| Compound | Symmetry | Method | Result |
|---|---|---|---|
| Bi<sub>24</sub>O<sub>33</sub>(AsO<sub>4</sub>)<sub>2</sub> | P222 | ML-DFT-r2SCAN | high-frequency dielectric constant 5.56 |
| Ba<sub>16</sub>CaMgSn<sub>14</sub>O<sub>32</sub> | P-1 | ML-DFT-HSE06 | high-frequency dielectric constant 4.74 |
| CdZnTeS | R3m | ML-DFT-r2SCAN | ε<sub>elec</sub> from r2SCAN 6.72 |
| Ag<sub>4</sub>SrSc<sub>2</sub>SnS<sub>8</sub> | I-4m2 | ML-DFT-r2SCAN | ε<sub>elec</sub> from r2SCAN 6.70 |